Estimated by a model fitted to DFT

formula, symmetry, system, method, remark, result
wurtzite GaN, -, substitutional C impurity at the N site neighboring an interstitial F atom, surrogate HSE06, -, "E_b ((C_N-Fᵢ)[2+] from C_N[1+] + Fᵢ[1+], positive if bound) 2.68 eV"
m-HfO₂, -, substitutional Re impurity at the Hf site neighboring an interstitial N atom, surrogate HSE06, -, "E_b ((Re_Hf-Nᵢ)[2+] from Re_Hf[2+] + Nᵢ[0], positive if bound) 1 eV"
monoclinic HfZrO₄, "Pc, No. 7", "substitutional La impurity at the Hf site neighboring a Hf vacancy defect, an ordered alloy", ML-HSE06, -, "E_b ((La_Hf-Vac_Hf)[5−] from La_Hf[1−] + Vac_Hf[4−], positive if bound) -0.16 eV"
zinc-blende AlAs, "F4̄3m, No. 216", substitutional Br impurity at the As site neighboring an As vacancy defect, ML-HSE06, shallow levels aren't counted, trap level E_t − E_v (1−/0) 1.76 eV
ZnO, P63mc, "Ni migration by the interstitial mechanism, wurtzite, charge +3", ML-HSE06, -, migration barrier 0.9 eV
α-Al₂O₃, -, substitutional Ge impurity at the Al site neighboring an interstitial F atom, ML-estimated HSE06, -, "E_b (neutral pair from neutral constituents, positive if bound) 4.66 eV"
beta-Ga₂O₃, "C2/m, No. 12", substitutional In impurity at the Ga site neighboring a substitutional Mo impurity at the Ga site, ML-estimated HSE06, shallow levels aren't counted, trap level E_t − E_v (1+/2+) 2.04 eV
bixbyite In2O3, Ia-3, S on O's site next to interstitial Fe, estimated HSE06, -, "E_b (Fermi level at the conduction band minimum, positive if bound) 0.12 eV"
3C-SiC, F-43m, Se on Si's site next to a vacancy of C, ML-estimated HSE06, shallow levels aren't counted, trap level E_t − E_v (1+/2+) 1.32 eV
alpha-quartz GeO2, P3121, interstitial Cr next to interstitial H, ML-estimated HSE06, -, "E_b (neutral pair from neutral constituents, positive if bound) 1.7 eV"
alpha-quartz SiO₂, -, substitutional Ga impurity at the Si site neighboring an interstitial H atom, ML-predicted HSE06, -, "E_b ((Ga_Si-Hᵢ)[2−] from Ga_Si[1−] + Hᵢ[1−], positive if bound) -0.81 eV"
wurtzite AlN, -, substitutional Ni impurity at the Al site neighboring a substitutional Sn impurity at the Al site, ML-predicted HSE06, shallow levels aren't counted, trap level E_t − E_v (0/1+) 0.91 eV
β-Si₃N₄, "P6₃/m, No. 176", substitutional B impurity at the Si site neighboring a substitutional Mn impurity at the Si site, ML-HSE06, -, "E_b (neutral pair from neutral constituents, positive if bound) 1.41 eV"
GaSb-I, -, substitutional Al impurity at the Ga site neighboring a substitutional Mo impurity at the Ga site, ML-estimated HSE06, -, "E_b ((Al_Ga-Mo_Ga)[1+] from Al_Ga[0] + Mo_Ga[1+], positive if bound) 0.01 eV"
cubic BN, "F4̄3m, No. 216", "Nb interstitial migration, zinc-blende, neutral charge state", ML-estimated r2SCAN, -, migration barrier 1.79 eV
hexagonal La₂O₃, -, substitutional Mg impurity at the La site neighboring a substitutional P impurity at the O site, ML-predicted HSE06, -, "E_b ((Mg_La-P_O)[2+] from Mg_La[1−] + P_O[3+], positive if bound) 1.83 eV"